Neural-network predictions for possibly hypothetical materials (not calculations).

We ran ML-r²SCAN+rVV10 with HSE06 band edges on tetragonal CuGaSe₂(110) deposited on cubic AlP(110) and found that its valence band offset ΔEv (positive if lower in AlP) is 0.71 eV.

When Ta and Zr on each other's sites in Zr3Ta3N [Fd-3m] (charge: 0) is calculated with ML-r²SCAN, the total energy change on exchanging the positions of two nearby atoms is 0.82 eV.

We ran ML-r²SCAN on Tl₂Ag₄Ge₂TeS₄ [Pmmn] (remark: without LO-TO splitting) and found that its ω_max(Γ) is 357 cm-1.

We ran ML-r²SCAN on the (201) surface of Nb6BeZn [Pm-3] and found that its WF is 4.06 eV.

When crystalline V3Ag on amorphous HfO2 is calculated with ML-r²SCAN (remark: a learned potential made the glass; this method failed a lab check), the effective metal work function is 3.79 eV.

We ran ML-r²SCAN on a neutral vacancy on the Se sublattice in SrCu₂MgSe₄ [Ama2] (Se-rich) and found that its ΔEf is 0.97 eV.

We ran ML-r²SCAN on Y₁₄In₅Ga₂₉Ir₂₁Pd₇ [P-4] and found that its estimated band-gap energy is 0.00 eV.

We ran ML-r²SCAN on CrMoO₆ [R3m] and found that its me* is 3.8 m₀.

We ran ML-r²SCAN on a NbAu₂/Si(001) stack, with Ba segregated at the interface and found that its interfacial energy is 0.69 J/m².

We ran ML-HSE06 + spin-orbit coupling on an InAs₀.₃₁₂₅P₀.₆₈₇₅/GaAs₀.₂₅Sb₀.₇₅ heterostructure, coherently strained to (001)-oriented InP (remark: this method failed a lab check) and found that its valence band offset ΔEv (positive if lower in GaAs₀.₂₅Sb₀.₇₅) is -0.85 eV.

When the Cu(Ga) alloy at 750 K is calculated with ML-r²SCAN, the intergranular segregation free energy is -0.22 eV.

We ran ML-r²SCAN on NaSrBr₃ [R-3] and found that its modulus of rigidity (G) is 7.0 GPa.